Estimates for ideal, clean interfaces

Formula & Method & Remark & Interfacial work of separation [J/m^2] \\
\hline
TbZn(110) [Pm-3m]/Ge2ON2(110) [Cmc2_1] stack & ML-estimated r2SCAN+rVV10 & this method failed a lab check: work of separation & 2.97 \\
Mo3Ga(100) [Pm-3n]/Hf(10-10) [P6_3/mmc] stack & ML-estimated r2SCAN+rVV10 & - & 5 \\
Im-3m Mo(110) on Cmcm ZrSi2(021) & ML-estimated r2SCAN+rVV10 & - & 3.84 \\
HfSi(210) (FeB structure) covered by Sr(111) & ML-estimated r2SCAN+rVV10 & this method has passed no lab check, and failed one on pairs that react & 1.6 \\
P-6m2 TaN(10-10) on Pm-3m YPd3(100) & ML-estimated r2SCAN+rVV10 & - & 2.84 \\
I-42d CuAlS2(110) on Fm-3m BaF2(110) & ML-estimated r2SCAN+rVV10 & - & 0.74 \\
TiC(100) [Fm-3m]/PdSi(111) [Pnma] stack & ML-estimated r2SCAN+rVV10 & - & 2.75 \\
Im-3m V(110) on P-3m1 ZrTe2(0001) & ML-estimated r2SCAN+rVV10 & - & 1.75 \\
Al-terminated Ti2AlN(0001) (211 MAX structure) covered by Pt(111) & ML-estimated r2SCAN+rVV10 & this method has passed no lab check, and failed one on pairs that react & 5.14 \\
P4/mbm YB4(100) on P-3m1 SrMg2Sb2(0001) & ML-estimated r2SCAN+rVV10 & this method failed a lab check: work of separation & 1.6 \\
AlInN2(110) [Pmc2_1] [wurtzite (10-10)]/KCuO2(010) [Cmcm] stack & ML-estimated r2SCAN+rVV10 & - & 0.52 \\
Sn(110) [I4_1/amd]/As2S3(010) [P2_1/c] stack & ML-estimated r2SCAN+rVV10 & this method failed a lab check: work of separation & 0.35 \\
SnS(100) [Pnma]/CuAlTe2(110) [I-42d] stack & ML-estimated r2SCAN+rVV10 & - & 0.27 \\
NbSb2(10-1) [C2/m]/Ru(0001) [P6_3/mmc] stack & ML-estimated r2SCAN+rVV10 & - & 2.55 \\
TiW(110) [Fd-3m] [bcc (110)]/Au(100) [Fm-3m] stack & ML-estimated r2SCAN+rVV10 & - & 4.13 \\
Al(111) [Fm-3m]/ThCl4(100) [I4_1/amd] stack & ML-estimated r2SCAN+rVV10 & this method failed a lab check: work of separation & 0.16 \\